Surrogate-model predictions for known or invented materials (not simulated directly):

- RbNaLa2Bi3O10 [Pm], (001) surface: ML-r2SCAN+rVV10 surface energy 0.76 J/m2
- BaLi6TeAu2O5 [P2_1]: ML-HSE optical dielectric constant 4.49